Surrogate-model predictions

Compound; Space group; System; Functional; Remark; Result
HfO2; Pca21; Ca on Hf's site next to interstitial F; surrogate DFT-HSE06; shallow levels aren't counted; trap level Et − Ev (-/3-) 1.86 eV
monoclinic ZrO2; P21/c, no. 14; Zr–Nb complex (Zr_O–Nb_Zr); ML-DFT-HSE06; shallow levels aren't counted; trap level Et − Ev (7+/5+) 1.96 eV
beta-Ga2O3; C2/m, no. 12; Ga–Ag complex (Ga_i–Ag_Ga); ML-estimated DFT-HSE06; shallow levels aren't counted; trap level Et − Ev (3+/2+) 0.27 eV
hexagonal BN; -; K–P complex (K_i–P_N); surrogate DFT-HSE06; shallow levels aren't counted; trap level Et − Ev (+/-) 4.02 eV
4H-SiC; P63mc, no. 186; N–Cl complex (N_C–Cl_C); surrogate DFT-HSE06; shallow levels aren't counted; trap level Et − Ev (2+/+) 2.17 eV
alpha-Al2O3; R-3c; As on Al's site next to interstitial O; ML-predicted DFT-HSE06; shallow levels aren't counted; trap level Et − Ev (0/2-) 4.85 eV
AlN; -; Na–Ca complex (Na_Al–Ca_Al); ML-estimated DFT-HSE06; shallow levels aren't counted; trap level Et − Ev (+/0) 0.55 eV
InGaZnO4; P2/m, no. 10; W–Be complex (W_In–Be_Ga), an ordered alloy; estimated DFT-HSE06; shallow levels aren't counted; trap level Et − Ev (2+/+) 2.38 eV
sinoite (Si2N2O); -; vacancy–Zn complex (V_N–Zn_Si); surrogate DFT-HSE06; shallow levels aren't counted; trap level Et − Ev (+/0) 1.08 eV
β-Si3N4; -; Y–In complex (Y_Si–In_Si); ML-estimated DFT-HSE06; shallow levels aren't counted; trap level Et − Ev (0/-) 0.75 eV
α-quartz SiO2; -; Se–N complex (Se_O–N_O); ML-predicted DFT-HSE06; shallow levels aren't counted; trap level Et − Ev (0/-) 3.92 eV
diamond cubic Si; Fd-3m; interstitial F next to interstitial Si; surrogate DFT-HSE06; shallow levels aren't counted; trap level Et − Ev (+/-) 0.96 eV
bixbyite In2O3; Ia-3, no. 206; Sn–Fe complex (Sn_In–Fe_In); estimated DFT-HSE06; shallow levels aren't counted; trap level Et − Ev (+/0) 2.1 eV
GaN; -; W–Ge complex (W_Ga–Ge_Ga); estimated DFT-HSE06; shallow levels aren't counted; trap level Et − Ev (+/0) 3.18 eV
HfZrO4; Pc; N on O's site next to interstitial O, an ordered alloy; estimated DFT-HSE06; shallow levels aren't counted; trap level Et − Ev (2+/+) 1.97 eV